Estimates for ideal, clean interfaces

When Pd(001) on top of zircon-type ScPO4(100) is calculated with ML-estimated r²SCAN+rVV10 (remark: this method failed a lab check: a work of adhesion's change between two substrates), the W_sep is 0.8 J/m².
When Pna2_1 BeSiN2(010) deposited on P4_2/mnm MgH2(100) is calculated with ML-estimated r²SCAN+rVV10, the W_sep is 2 J/m².
When Fm-3m Co2MnSi(111) deposited on P-3m1 Ti2O(0001) is calculated with ML-estimated r²SCAN+rVV10, the W_sep is 4.9 J/m².
We ran ML-estimated r²SCAN+rVV10 on Pm-3m NiAl(110) on R-3m CaCN2(11-20) (remark: this method failed a lab check: work of separation) and found that its W_sep is 0.7 J/m².
We ran ML-estimated r²SCAN+rVV10 on P4/mcc NbTe4(100) deposited on I4/mcm V5Si3(100) and found that its W_sep is 2.7 J/m².
When Pnma Ni2Ge(100) deposited on Cmcm HfGe2(010) is calculated with ML-estimated r²SCAN+rVV10, the W_sep is 3.3 J/m².
When I4/mmm Y2BiO2(001) deposited on Fm-3m PtIn2(111) is calculated with ML-estimated r²SCAN+rVV10, the W_sep is 2.2 J/m².
When P6/mmm HfB2(0001) on Pm-3m CoAl(110) is calculated with ML-estimated r²SCAN+rVV10, the W_sep is 4.7 J/m².